Estimates, from a fitted model

Columns: ML-estimated band gap [electron volts]; ML-estimated melting temperature [kelvin]; ML-estimated bulk modulus K [GPa]; ML-estimated Debye temperature [K]; ML-estimated thermal conductivity k [W/(cm K)]
Ba1.6206Mg0.1034H2.447Cl | 3.27, 1100, 31, 248, 0.0170
Al2SiBaSe6 | 3.19, 1300, 36, 229, 0.0073
In0.9552Al0.0398Se0.995B0.01 | 1.31, 1100, 32, 174, 0.0308
K6Ta1.6Nb2.4O25 | 3.53, 900, 34, 271, 0.0106
P2/c Ho0.88Ni0.12NbS4 | 1.24, 1500, 71, 290, 0.0154
Tl2S3 | 1.67, 660, 24, 142, 0.0074
Cd3As0.96P1.04 | 0.23, 1100, 60, 207, 0.0181
Ag2HgAlF7 | 3.72, 840, 65, 249, 0.0097
Na3Mn1.98Mg0.02SbO6 | 2.62, 1600, 100, 484, 0.0291
LaErSe3 | 1.55, 1800, 68, 229, 0.0111
Dy2TiZnO6 | 3.59, 2000, 170, 445, 0.0219
BaPO3 | 6.63, 1600, 57, 325, 0.0262
HgCl0.1Br0.9 | 2.66, 510, 17, 106, 0.00399
CsNbS2O7 | 3.80, 950, 22, 259, 0.0152
Ag2B2TeSe3 | 2.46, 940, 64, 212, 0.0088
ZnAgSe3 | 1.35, 880, 45, 195, 0.0072
RbCdInSe3 | 2.23, 1100, 22, 157, 0.0091
Ca0.7Ba0.3F2 | 10.82, 1500, 69, 403, 0.0324
Fd-3m Ca1.3Ba0.7Ta2O7 | 3.91, 2000, 130, 430, 0.0168
P-6 LiCdBS3 | 3.27, 1100, 46, 275, 0.0171
Ba2Mn0.94In0.06Si2O7 | 4.52, 1700, 90, 393, 0.0195
CoC2N2O2 | 3.86, 790, 37, 350, 0.0425
P3Pd4SI3Br24 | 1.91, 450, 11, 115, 0.0081
Al3LuS6 | 3.26, 1500, 54, 329, 0.0174